Estimates, from a fitted model

# ML-estimated energy of formation [eV/atom]; ML-estimated coefficient of thermal expansion [10⁻⁶/K]
cobalt dinitride (CoN2) is 0.24 8
Nd3BN4 is -1.53 10
TaF is -1.36 9
BeHgGa6Te11 is -0.43 10
Tl2S3 is -0.24 21
Tm3Zn2Si2P7 is -0.90 7.9
monoclinic tantalum trioxide (TaO3) (space group P21/c) is -2.92 4.2
SnRb2I4 is -1.15 35
Re3MgK3GeO15 is -2.02 21
TlCs3Cl6 is -1.75 36
cobalt monotelluride (CoTe) is -0.20 14
Ag3PSe3 is -0.15 17
CdCe2N3 is -1.31 9
NaTiNO is -2.01 13
NiGa2 is -0.34 14
Ga6Ca5Se2O20 is -2.36 10